{"formula": "amorphous As25Sb13Ge5Se37Te20", "xc": "an ML model of a learned potential", "density [g/cm³]": 4.85}
{"formula": "fcc Pb(100) on tetragonal MgSiAs2(110)", "xc": "ML-r2SCAN+rVV10 with HSE06 band edges", "remark": "this method failed a lab check", "electron barrier [eV]": 0.87}
{"formula": "BaP2O6", "sg": "P21/c", "xc": "ML-DFT-r2SCAN", "static dielectric constant": 7.6}
{"formula": "BiSn on a ZrO2 substrate", "xc": "ML-DFT-r2SCAN", "remark": "a learned potential made the glass", "unrelaxed work of separation [J/m²]": 0.27}
{"formula": "Zr4Al2FeCu8Ni", "sg": "I-4", "xc": "ML-DFT-r2SCAN", "plasma frequency [eV]": 2.37}
{"formula": "(110)-oriented CaAgAuIn surface", "sg": "F-43m", "xc": "ML-DFT-r2SCAN", "surface energy [J/m²]": 0.71}
{"formula": "Ni26Pt5AuGe29Co2B", "sg": "Pm", "xc": "ML-DFT-r2SCAN", "predicted band gap [eV]": 0.00}
{"formula": "BaSeO3", "sg": "P21/c", "xc": "ML-DFT-HSE06", "predicted band gap [eV]": 5.75}
{"formula": "Ba2IrPtZn6", "sg": "Fm-3m", "case": "V_Ba migration, path: the easiest", "xc": "ML-r2SCAN on a learned potential's paths", "migration barrier [eV]": 1.06}
{"formula": "Sc2WZr2", "sg": "P42/nmc", "xc": "ML-DFT-HSE06", "predicted band gap [eV]": 0.00}
{"formula": "Zr2Ni6Cu", "sg": "C2/m", "xc": "ML-DFT-r2SCAN", "shear modulus [GPa]": 76}
{"formula": "β′-TaRu(101) on rhombohedral InGaZnO4(11-20)", "xc": "ML-r2SCAN+rVV10 with HSE06 band edges", "remark": "this method failed a lab check", "electron barrier [eV]": -0.16}
{"formula": "diamond(100)–MnSi interface", "xc": "ML-DFT-r2SCAN", "interface energy [J/m²]": 4.50}
{"formula": "amorphous Pt43Si33Ta24 oxide", "xc": "ML-DFT-r2SCAN", "remark": "a learned potential made the glass", "formation energy [eV/atom]": -2.39}
{"formula": "GaGe3C3N", "sg": "C2", "xc": "ML-DFT-r2SCAN", "bulk modulus [GPa]": 189}
{"formula": "AgPtGa4", "sg": "Pnc2", "xc": "ML-DFT-r2SCAN", "formation energy [eV per atom]": -0.26}